Estimates from a network trained on simulations (not calculations).

A neutral indium vacancy defect in In2ScLu (space group No. 225) (In-rich) was studied in ML-DFT-r2SCAN, where its formation energy equals 1.26 eV.
RuSr2O5 (space group No. 1) was studied in ML-DFT-r2SCAN, where its predicted band gap equals 0.57 eV.